Estimated by a model fitted to DFT

P31c Ge3N4(10-10) on Fm-3m GeTe(110) was studied in ML-predicted r2SCAN+rVV10, where its work of separation equals 1.8 J/m².